ML estimates (not simulated directly):

## In₂Te₆Pd₄Au₃Se₃ (space group P-3m1, no. 164)
ML-DFT-r2SCAN results
plasma frequency along the direction where it is lowest: 2.11 eV

## ZnGa₆Sn (space group P31m, no. 157)
ML-DFT-r2SCAN results
plasma frequency along the direction where it is lowest: 8.42 eV

## CrAu₆Zn (space group P4/mmm, no. 123)
ML-DFT-r2SCAN results
plasma frequency along the direction where it is lowest: 5.62 eV

## Sc8NP3S4 (space group R-3m)
ML-DFT-r2SCAN results
plasma frequency along the direction where it is lowest: 3.53 eV

## Sr₃Cu₂Ga₄ (space group C2/m, no. 12)
ML-DFT-r2SCAN results
plasma frequency along the direction where it is lowest: 2.16 eV

## YbRhCu (space group P-62m, no. 189)
ML-DFT-r2SCAN results
plasma frequency along the direction where it is lowest: 2.24 eV

## TiFePt₂ (space group I4/mmm, no. 139)
ML-DFT-r2SCAN results
plasma frequency along the direction where it is lowest: 4.64 eV

## Mg₅TaZn₄ (space group P4/mmm, no. 123)
ML-DFT-r2SCAN results
plasma frequency along the direction where it is lowest: 4.34 eV

## Co₄As (space group I4₁/a, no. 88)
ML-DFT-r2SCAN results
plasma frequency along the direction where it is lowest: 3.69 eV

## PdBiAs (space group Pna2₁, no. 33)
ML-DFT-r2SCAN results
plasma frequency along the direction where it is lowest: 2.85 eV

## Hf2RuAl3 (space group R-3m)
ML-DFT-r2SCAN results
plasma frequency along the direction where it is lowest: 3.77 eV

## Y₁₅Zn₂Ga₃Ag₁₀ (space group P-62m, no. 189)
ML-DFT-r2SCAN results
plasma frequency along the direction where it is lowest: 1.87 eV

## BaGdZnSn₇Rh (space group I4/mcm, no. 140)
ML-DFT-r2SCAN results
plasma frequency along the direction where it is lowest: 2.58 eV

## Ba₆Rh₂PtAu (space group R3, no. 146)
ML-DFT-r2SCAN results
plasma frequency along the direction where it is lowest: 2.10 eV

## Fe₆Ag₅Pd (space group Cmmm, no. 65)
ML-DFT-r2SCAN results
plasma frequency along the direction where it is lowest: 5.55 eV

## Y2Mn6Co3Sn4C4 (space group P1)
ML-DFT-r2SCAN results
plasma frequency along the direction where it is lowest: 1.29 eV

## ScLaNi6Pd2B2 (space group P6/mmm)
ML-DFT-r2SCAN results
plasma frequency along the direction where it is lowest: 2.51 eV

## Y4ZnPt3 (space group Pmm2)
ML-DFT-r2SCAN results
plasma frequency along the direction where it is lowest: 2.42 eV

## YMnAuGe₂ (space group I-4m2, no. 119)
ML-DFT-r2SCAN results
plasma frequency along the direction where it is lowest: 3.30 eV

## ThMn₂Ir₉RuRh (space group P2, no. 3)
ML-DFT-r2SCAN results
plasma frequency along the direction where it is lowest: 2.24 eV

## Sc₃Cu₂AlIn₃ (space group P-62m, no. 189)
ML-DFT-r2SCAN results
plasma frequency along the direction where it is lowest: 2.28 eV

## Sr₂MgBe₇Cu₂Pd₄ (space group P-4m2, no. 115)
ML-DFT-r2SCAN results
plasma frequency along the direction where it is lowest: 3.50 eV

## BaRh₂Ge₂ (space group Fddd, no. 70)
ML-DFT-r2SCAN results
plasma frequency along the direction where it is lowest: 2.32 eV

## RhNiGa4 (space group P4/mmm)
ML-DFT-r2SCAN results
plasma frequency along the direction where it is lowest: 6.99 eV